Within ML-r2SCAN+rVV10, the Ga<sub>4</sub>HgSb<sub>4</sub>S(510) surface [Cm, no. 8] is found to have a surface energy γ of 0.58 J/m².